| crystal | space group | method | remark | top zone-centre optical mode [cm^-1] |
|---|---|---|---|---|
| AgMnF6 | P-1 | ML-r2SCAN+U | without LO-TO splitting | 636 |
| ZnCu2I4 | I-42m | ML-r2SCAN meta-GGA | without LO-TO splitting | 177 |
| ScNbO4 | C2/m | ML-r2SCAN meta-GGA | without LO-TO splitting | 884 |
| Tl5Ni | F-43m | ML-r2SCAN meta-GGA | without LO-TO splitting | 169 |
| W2MgCuO8 | P1 | ML-r2SCAN meta-GGA | without LO-TO splitting | 930 |
| AgInZn4Be3Te9 | Pna21 | ML-r2SCAN+rVV10 | without LO-TO splitting | 473 |
| TiHf2O6 | Amm2 | ML-HSEsol | without LO-TO splitting | 819 |
| K2GeOS2 | Cmc21 | ML-HSE06 hybrid DFT | without LO-TO splitting | 755 |
| Sr3BO6H3 | P63/m | ML-r2SCAN meta-GGA | without LO-TO splitting | 3666 |
| strontium niobium oxynitride (SrNbO2N) | P31 | ML-r2SCANh | without LO-TO splitting | 954 |
| TaIr3 | Pm-3m | ML-r2SCAN meta-GGA | without LO-TO splitting | 182 |
| YH2C10O8S4 | P-1 | ML-r2SCAN meta-GGA | without LO-TO splitting | 2833 |